Estimates for ideal, clean interfaces

* CuSbS2(001) [Pnma] with a RbNdS2(0001) [R-3m] overlayer: ML-estimated r2SCAN+rVV10 work of separation 0.3 J/m²
* Nb2C(100) [Pnma] with a VN(100) [Fm-3m] overlayer: ML-estimated r2SCAN+rVV10 work of separation 2.9 J/m²
* film of Sc(0001) on CoSi2(111) (fluorite structure): ML-estimated r2SCAN+rVV10 (remark: this method has passed no lab check, and failed one on pairs that react) work of separation 3.9 J/m²
* W(110) [Im-3m] with a Cr5B3(101) [I4/mcm] overlayer: ML-estimated r2SCAN+rVV10 work of separation 5.8 J/m²
* HfTe2(0001) [P-3m1] with a BaMoO3(111) [Pm-3m] overlayer: ML-estimated r2SCAN+rVV10 work of separation 1 J/m²
* P3121 GeO2(10-10) on Cmce BaSiN2(010): ML-estimated r2SCAN+rVV10 work of separation 1.4 J/m²
* SrCu2O2(100) [I41/amd] with a SrHg(110) [Pm-3m] overlayer: ML-estimated r2SCAN+rVV10 (remark: this method failed a lab check: work of separation) work of separation 1.3 J/m²
* Ru5Si3(010) [Pbam] with an Ac(100) [Fm-3m] overlayer: ML-estimated r2SCAN+rVV10 work of separation 3.3 J/m²
* P-3m1 Ta2C(01-11) on Cmc21 Ag2GeS3(010): ML-estimated r2SCAN+rVV10 (remark: this method failed a lab check: work of separation) work of separation 2.4 J/m²
* ZrTe(11-20) [P-6m2] with a Ba3SnO(111) [Pm-3m] overlayer: ML-estimated r2SCAN+rVV10 work of separation 1.8 J/m²
* Cd(0001) [P63/mmc] with a Pt3Te4(0001) [R-3m] overlayer: ML-estimated r2SCAN+rVV10 work of separation 0.7 J/m²
* CdP2(010) [Pna21] with a CoAl(100) [Pm-3m] overlayer: ML-estimated r2SCAN+rVV10 (remark: this method failed a lab check: work of separation) work of separation 3.4 J/m²
* SnF3(110) [Fm-3m] with a Ca3SnO(110) [Pm-3m] overlayer: ML-estimated r2SCAN+rVV10 work of separation 2.2 J/m²
* MgSe2(100) [Pa-3] with a Ti2GaN(10-11) [P63/mmc] overlayer: ML-estimated r2SCAN+rVV10 (remark: this method failed a lab check: work of separation) work of separation 2.2 J/m²
* film of Mo(110) on LiAlO2(100) (γ-LiAlO2 structure): ML-estimated r2SCAN+rVV10 (remark: this method failed a lab check: a work of adhesion's change between two substrates) work of separation 1.2 J/m²
* Ta3AlC2(0001) [P63/mmc] with a Ca(111) [Fm-3m] overlayer: ML-estimated r2SCAN+rVV10 work of separation 2.2 J/m²
* Pd3Sn(100) [Pm-3m] with an Al(110) [Fm-3m] overlayer: ML-estimated r2SCAN+rVV10 work of separation 3.8 J/m²
* LuPO4(100) [I41/amd] with a Hf2S(10-10) [P63/mmc] overlayer: ML-estimated r2SCAN+rVV10 (remark: this method failed a lab check: work of separation) work of separation 1 J/m²
* PtTe2(0001) [P-3m1] with a CoPt(101) [P4/mmm] overlayer: ML-estimated r2SCAN+rVV10 work of separation 1.6 J/m²
* Ba2BiSbO6(0001) [R-3] with a HfO2(111) [Fm-3m] overlayer: ML-estimated r2SCAN+rVV10 work of separation 0.4 J/m²
* I4/mcm Hf2Si(101) on P6/mmm HfB2(0001): ML-estimated r2SCAN+rVV10 work of separation 4.6 J/m²
* R-3 CrGeTe3(0001) on R-3m RbDyO2(0001): ML-estimated r2SCAN+rVV10 work of separation 0.3 J/m²
* YB2(11-20) [P6/mmm] with a W(100) [Im-3m] overlayer: ML-estimated r2SCAN+rVV10 work of separation 4.3 J/m²
* Pm-3m FeRh(110) on Im-3m Na(110): ML-estimated r2SCAN+rVV10 work of separation 1.4 J/m²
* I-4 Ti3Ge(101) on P63/mmc Ti3Al(0001): ML-estimated r2SCAN+rVV10 work of separation 3.8 J/m²
* film of Sb(0001) on BaO(110) (rock salt structure): ML-estimated r2SCAN+rVV10 (remark: this method failed a lab check: a work of adhesion's change between two substrates) work of separation 0.7 J/m²
* BeTe(110) [F-43m] with a HfRu(111) [Pm-3m] overlayer: ML-estimated r2SCAN+rVV10 (remark: this method failed a lab check: work of separation) work of separation 2.1 J/m²
* Ni5Ge3(100) [C2] with a Pt(110) [Fm-3m] overlayer: ML-estimated r2SCAN+rVV10 work of separation 4.1 J/m²
* YPtSb(110) [F-43m] with an YbIn(111) [Pm-3m] overlayer: ML-estimated r2SCAN+rVV10 (remark: this method failed a lab check: work of separation) work of separation 1.9 J/m²
* Pnma NiGe(101) on R3m KNO3(11-20): ML-estimated r2SCAN+rVV10 (remark: this method failed a lab check: work of separation) work of separation 0.7 J/m²
* R-3m Ba2NF(01-12) on Fddd RuGa2(001): ML-estimated r2SCAN+rVV10 work of separation 0.8 J/m²
* P4/mmm CuAu(110) on P6/mmm MgB2(0001): ML-estimated r2SCAN+rVV10 work of separation 3.2 J/m²